This document contains no calculations or measurements, only machine-learned estimates of what each named method would give. Some random noise has been added.

ML-r2SCAN predicts the best-site segregation energy (interface minus semiconductor interior) for CoSi (FeSi type) on SiGe(110) with an extra Ag atom between lattice sites at the interface (remark: an idealized interface) to be -2.2 eV.
The entry for the Pt_i defect at an interface site in the TaN (rock salt)/Si(111) stack (remark: an idealized interface) records the ML-r2SCAN solute segregation energy (energy with the dopant at its preferred interface site less that with it in the semiconductor) as -0.8 eV.
For reference, the ML-r2SCAN best-site segregation energy for the Pd_i defect sitting between the PtGe2 film and the Ge(111) surface (remark: an idealized interface) is about -1.0 eV.
For reference, the ML-r2SCAN dopant segregation energy for a single Sb atom replacing Si at the Si(001) face beneath a layer of ScGe (remark: an idealized interface) is -1.53 eV.
Evaluating the interface segregation energy for the Cr interstitial at the interface between PdIn (CsCl type) and Ge(001) (remark: an idealized interface) with ML-r2SCAN gives about -2.1 eV.
With exchange and correlation described by ML-r2SCAN, the segregation energy for an extra vanadium atom between lattice sites located at the Si(110)/IrGa boundary (remark: an idealized interface) is -1.46 eV.
In the case of In on a host lattice site at the Na/Si(001) interface (remark: an idealized interface), the interface segregation energy from ML-r2SCAN is about -1.68 eV.
Here the best-site segregation energy for Cl at an interstitial site at the amorphous Sc0.8Y0.2O1.5/Si(001) interface (remark: an idealized interface; a learned potential made the glass) is given by ML-r2SCAN as about -5.8 eV.
As for substitutional C placed at the amorphous Ho2Si2O7-on-Si(001) interface (remark: an idealized interface; a learned potential made the glass), the interface segregation energy with ML-r2SCAN comes out at -1.2 eV.
